Estimates, from a fitted model

# ML-estimated bulk modulus [GPa]; ML-estimated Young's modulus [gigapascals]; ML-estimated T_m [K]; ML-estimated room-temperature thermal conductivity [W m⁻¹ K⁻¹]
VC0.546Si0.364 210 334 2304 25.2
In0.61Al0.39N 160 201 1920 20.3
Eu3Fe2Ni2 44 52 958 7.6
SiP4 44 79 1020 8.7
CaZn7O12 140 121 1370 3.30
Ba3AgPd3Cl13 27 24.6 822 0.80
Eu3.76La0.24Ag0.948Mg 21 28.5 830 1.51
Mg2As 53 78 1479 6.7